Properties predicted by machine learning for known or invented materials.

According to ML-r²SCAN+rVV10, R-3c LaCuO3(10-14) on I-42d ZnSnP2(110) (remark: this method failed a lab check) has a work of separation of 2.28 J/m².
According to ML-r²SCAN+rVV10, tetragonal WSi2(001) grown on tetragonal CoPt(101) (remark: this method failed a lab check) has a work of separation of 4.14 J/m².